The ML-estimated thermal conductivity of Bi2Sb8Se15 is 0.63 W m⁻¹ K⁻¹ (room temperature).

The ML-estimated band gap of InMo6Zn2S6 is 0.92 eV (room temperature).

The ML-estimated atomic volume of YNb2Ga20 is 18.6 Å³ (room temperature).

The ML-estimated zero-frequency dielectric constant of NaBiAs4O12 is 15.9 (room temperature).

The ML-estimated Young's modulus E of Ta0.98Ti0.98V0.038Y0.002C2 is 469 GPa (room temperature).

The ML-estimated band gap of HfZnSe3 is 1.48 eV (room temperature).

The ML-estimated Debye temperature θ_D of SrGa0.63Al0.37Ge (P-6m2, #187) is 270 K (room temperature).

The ML-estimated Young's modulus E of Zr0.9Ti1.1O4 is 243 GPa (room temperature).

The ML-estimated band gap of Cd0.3804Zn0.5706Cu0.0141S is 2.65 eV (room temperature).

The ML-estimated band gap of PtBr2 (C2/c, #15) is 1.66 eV (room temperature).

The ML-estimated band gap of BaY2S4 is 2.81 eV (room temperature).

The ML-estimated band gap of K2Sc4Al12Se25 is 2.21 eV (room temperature).